Formula, Symmetry, System, Method, Solution energy relative to the elemental solute [eV]
Ir, Fm-3m, dilute Cr solute, ML-DFT-r2SCAN, -0.9